Neural-network predictions for possibly hypothetical materials (not simulated directly).

With ML-r²SCAN, we obtain for the (0001) surface of AuGa (space group P63/mmc) an E_vac − EF of 4.38 eV.

Calculations on Ba2La2SiS7 (space group P21/c, no. 14) with ML-r²SCAN+rVV10 yield an electron band mass of 1.09 m_e.

With ML-r²SCAN+rVV10, we obtain for the (101) surface of GeSe (germanium monoselenide) (space group Pnma, no. 62) (from the bulk band edges) an ionization energy of 5.03 eV.

Calculations on amorphous SiO2/HfO2 with an oxide layer of 75% Yb and 25% Sc with ML-r²SCAN (remark: a learned potential made the glass; this method failed a lab check; the HfO2 is largely crystalline) yield a ΔVT of -0.225 V.

With ML-r²SCAN+rVV10, we obtain for glassy Ge23As12Se65 (remark: a learned potential made the glass) a volumetric mass density of 4.18 g/cm³.

With ML-r²SCAN, we obtain for neutral V_Mn in intermetallic MnFe2HfAl4 (space group R-3m, no. 166) (under manganese-rich conditions) a formation enthalpy of 0.61 eV.

Calculations on Pt(001) on Mo2N(100) (anti-anatase structure) with ML-r²SCAN+rVV10 (remark: this method failed a lab check) yield a separation work of 4.22 J/m^2.

With ML-r²SCAN+rVV10, we obtain for glassy 83TiO2·10PbO·7WO3 (remark: a learned potential made the glass) a Young's modulus (Y) of 98 GPa.